Task: estimate the ML-r2SCAN+rVV10 result for a cubic ZrRu(110)/orthorhombic SrHfO₃(001) stack.
Answer: interfacial dipole 1.5 eV

Task: estimate the ML-r2SCAN+rVV10 result for a hexagonal K₃Bi(0001)/orthorhombic KAs(001) stack.
Answer: interfacial dipole 0.4 eV